Neural-network predictions:

compound & functional & free energy of solute segregation to grain boundaries [eV] \\
\hline
Si dissolved in Co (hcp) at 700 K & ML-DFT (r2SCAN) & -0.25 \\